Surrogate-model predictions

## titanium nitride (001)/ruthenium dioxide (110) (rutile structure) interface
estimated r2SCAN+rVV10 results
remark: this method has passed no lab check, and failed one on pairs that react
interfacial work of separation: 2.69 J m⁻²